Estimated by a model fitted to DFT

compound & theory & remark & result \\
\hline
Fm-3m PtIn2(111) on P-3m1 ZrSe2(0001) & ML-r²SCAN+rVV10 & this method failed a lab check: work of separation & work of separation per unit area 0.59 J m-2 \\
strontium nitride iodide (10-11) on top of calcium fluoride (110) & ML-r²SCAN+rVV10 & - & work of separation per unit area 0.45 J m-2 \\
lithium (100) on top of lead fluorobromide (001) & ML-r²SCAN+rVV10 & this method failed a lab check: work of separation & work of separation per unit area 0.47 J m-2 \\
silver gallium sulfide (101) on top of silver bromide (100) & ML-r²SCAN+rVV10 & - & work of separation per unit area 0.59 J m-2 \\
Rh(111) on N-ended Ta2N(0001) (ε-Fe2N structure) & ML-r²SCAN+rVV10 & this method has passed no lab check, and failed one on pairs that react & interface separation energy 2.85 J m-2 \\
SrHg (100) on top of CuAu (110) & ML-r²SCAN+rVV10 & - & work of separation per unit area 2.21 J m-2 \\
P4/mmm Ba2Nb5O9(001) on Pm-3m FeCo(110) & ML-r²SCAN+rVV10 & - & work of separation per unit area 2.17 J m-2 \\
Nb3Te (111) on top of hafnium disulfide (0001) & ML-r²SCAN+rVV10 & this method failed a lab check: work of separation & work of separation per unit area 1.72 J m-2 \\
interface between tantalum (110) and tantalum(V) nitride (110) & ML-r²SCAN+rVV10 & this method failed its lab check & interface separation energy 3.1 J m-2 \\
interface between palladium (111) and beryllium aluminate (101) & ML-r²SCAN+rVV10 & this method failed a lab check: a work of adhesion's change between two substrates & interface separation energy 1.38 J m-2 \\
niobium phosphide (001) on top of indium oxide (100) & ML-r²SCAN+rVV10 & this method failed a lab check: work of separation & work of separation per unit area 3.12 J m-2 \\
copper (100) on top of titanium (10-10) & ML-r²SCAN+rVV10 & - & work of separation per unit area 4.02 J m-2 \\
aluminum (110) on top of ditungsten boride (211) & ML-r²SCAN+rVV10 & - & work of separation per unit area 3.75 J m-2 \\
I4/mmm MoSi2(001) on Pm-3n V3Sb(100) & ML-r²SCAN+rVV10 & - & work of separation per unit area 3.75 J m-2 \\
scandium antimonide (100) on top of ThRh3 (111) & ML-r²SCAN+rVV10 & - & work of separation per unit area 2.38 J m-2 \\
SrHg (100) on top of niobium diarsenide (20-1) & ML-r²SCAN+rVV10 & - & work of separation per unit area 2.24 J m-2 \\
BaAg2 (011) on top of TiRe (100) & ML-r²SCAN+rVV10 & - & work of separation per unit area 2.43 J m-2 \\
bcc tungsten (111) on top of thorium dioxide (111) & ML-r²SCAN+rVV10 & this method failed a lab check: work of separation & work of separation per unit area 1.56 J m-2 \\
interface between lanthanum (111) and molybdenum diboride (10−14) & ML-r²SCAN+rVV10 & this method has passed no lab check, and failed one on pairs that react & interface separation energy 3.19 J m-2 \\
nickel arsenide (10-10) on top of Mn2Au (001) & ML-r²SCAN+rVV10 & - & work of separation per unit area 2.7 J m-2 \\
rhodium (100) on top of palladium diselenide (001) & ML-r²SCAN+rVV10 & this method failed a lab check: work of separation & work of separation per unit area 2.17 J m-2 \\
arsenic telluride (100) on top of rubidium oxide (110) & ML-r²SCAN+rVV10 & - & work of separation per unit area 0.65 J m-2 \\
palladium monosilicide (101) on top of AgYTe2 (101) & ML-r²SCAN+rVV10 & this method failed a lab check: work of separation & work of separation per unit area 1.35 J m-2 \\
Ti3Ge (110) on top of magnesium sulfide (100) & ML-r²SCAN+rVV10 & this method failed a lab check: work of separation & work of separation per unit area 1.1 J m-2 \\
Pt2Ge (10-10) on top of Cr3C (001) & ML-r²SCAN+rVV10 & - & work of separation per unit area 4.96 J m-2 \\
I41/amd TiO2(112) on Pm-3m SrTiO3(110) & ML-r²SCAN+rVV10 & - & work of separation per unit area 1.59 J m-2 \\
yttrium phosphate (100) on top of Ba2ZrO4 (110) & ML-r²SCAN+rVV10 & - & work of separation per unit area 1.38 J m-2 \\
dirhodium phosphide (110) on top of copper(I) chloride (110) & ML-r²SCAN+rVV10 & this method failed a lab check: work of separation & work of separation per unit area 1.37 J m-2 \\
R3m NiS(11-20) on I4/mcm Mo2B(001) & ML-r²SCAN+rVV10 & - & work of separation per unit area 3.46 J m-2 \\
tungsten diboride (0001) on top of Sc3InN (110) & ML-r²SCAN+rVV10 & - & work of separation per unit area 3.12 J m-2 \\
Fm-3m Li3Sb(100) on Pbcm PbO(100) & ML-r²SCAN+rVV10 & - & work of separation per unit area 0.47 J m-2 \\
hexagonal cobalt (0001) on top of MnPd (101) & ML-r²SCAN+rVV10 & - & work of separation per unit area 3.5 J m-2 \\